Machine-learned estimates follow: all values approximate what the named method would give, and none is a calculation or measurement. Some random noise has been added.

Applied to RuAl(110) on aluminium diboride-structured ScB2(10-11) with S at 2.4 atoms per nm² where the two meet (remark: not checked against measurements), surrogate DFT-r2SCAN gives the relaxed separation work (lower of the values for leaving the impurity on the film or on the substrate) as 1.7 J/m².
Using surrogate r²SCAN+rVV10, we find that the relaxed work of adhesion for Ba(110) on rock salt-structured VC(110) with Cl at a dose of 4.6e14 cm^-2 trapped beneath the film (remark: this method has passed no lab check, and failed one on pairs that react) is 2.4 J/m².
For the relaxed work of separation of Cu(111) bonded to TiSi-terminated Mn5Si3-structured Ti5Si3(0001) with 8.4e14 atoms/cm² of B in between (remark: not checked against measurements), surrogate DFT-r2SCAN yields 3.4 J/m².
Modelling Cu(111) on anti-rutile-structured Ti2N(111) with 1.2e15 F atoms per square centimetre trapped beneath the film (remark: this method has passed no lab check, and failed one on pairs that react) with surrogate r²SCAN+rVV10, one finds that the relaxed separation work is 0.7 J/m².
Surrogate r²SCAN+rVV10 interfacial work of separation (both surfaces relaxed, impurity retained by the one that binds it more strongly) for Ag(111) on α-MoB-structured MoB(112) with 3.5 F atoms per square nanometre between them (remark: this method has passed no lab check, and failed one on pairs that react): 1.5 J/m².
Surrogate r²SCAN+rVV10 predicts the relaxed work of separation (impurity left on the energetically preferred surface) for Ir(001) deposited over 6.2 atoms/nm² of B on TiO2(100) (rutile type) (remark: this method failed a lab check: a work of adhesion's change between two substrates) to be 1.41 J/m².
Property: relaxed work of separation (cost per unit area of detaching the film, with the impurity on the more favourable face); system: Au(111) deposited over 12.9 B atoms per square nanometre on scheelite-structured SrMoO4(001) (remark: this method failed a lab check: a work of adhesion's change between two substrates); surrogate r²SCAN+rVV10 value: 0.92 J/m².
The surrogate r²SCAN+rVV10 separation energy per unit area (after relaxation, impurity kept on the side that minimizes the energy) for Mo(110) on rock salt-structured ZrN(110) with a sheet density of 9.0e14 F atoms per cm² between them (remark: this method has passed no lab check, and failed one on pairs that react) is about 0.6 J/m².
The short answer is that the surrogate DFT-r2SCAN relaxed interfacial work of separation for an overlayer of TiN(001) on La-terminated X1 oxyorthosilicate-structured La2SiO5(010) with an amount of Ti equivalent to 0.15 ML at the buried interface (remark: not checked against measurements) is 1.8 J/m².
The surrogate r²SCAN+rVV10 result for the relaxed film-substrate work of separation of a film of Pt(111) on Ga2O3(100) (β-gallia type) with Cl impurities at 9.5e14 cm⁻² at the interface (remark: this method failed a lab check: a work of adhesion's change between two substrates) is about 0.3 J/m².
